A fitted model's guesses for real and hypothetical materials.

ML-r2SCAN+rVV10 and r2SCAN run on Si2Po2GeTe4 in Fd-3m finished: electron polaron mass = 0.17 mₑ
ML-r2SCAN+rVV10 and r2SCAN run on orthorhombic LaInGaHg2BTe8 in P212121, #19 finished: electron polaron mass = 0.4 mₑ
ML-r2SCAN+rVV10 and r2SCAN run on monoclinic PbSb2O4 in C2/m, #12 finished: electron polaron mass = 0.9 mₑ
ML-r2SCAN+rVV10 and r2SCAN run on AgIn3Sb2Se2 in P-4m2 finished: electron polaron mass = 0.04 mₑ